Estimated by a model fitted to DFT

1. Hf₅Si₃(0001) on TiAl(110): estimated r²SCAN+rVV10 ideal work of separation 3.22 J/m^2
2. LaTaO₄(100) on Cu₃TaSe₄(110): estimated r²SCAN+rVV10 ideal work of separation 0.74 J/m^2
3. TaIrTe₄(001) on BiI₃(0001): estimated r²SCAN+rVV10 (remark: this method failed a lab check: work of separation) ideal work of separation 0.23 J/m^2
4. Bi₂Ir₂O₇(111) on NiMnSb(111): estimated r²SCAN+rVV10 ideal work of separation 3.44 J/m^2